Machine-learning estimates, not calculations

{"formula": "beta-Ga2O3", "sg": "C2/m", "case": "Ta on Ga's site next to a vacancy of Ga", "xc": "ML-HSE06 hybrid DFT", "E_bind (Ta_Ga^{••} + V_Ga′′′ ⇌ (Ta_Ga-V_Ga)′, isolated defects minus complex) [eV]": 2.75}
{"formula": "β-Si3N4", "case": "Ti replacing Si complexed with Ti replacing Si", "xc": "surrogate HSE06 hybrid DFT", "E_bind (Ti_Si′ + Ti_Si′ ⇌ (Ti_Si-Ti_Si)′′, isolated defects minus complex) [eV]": -0.24}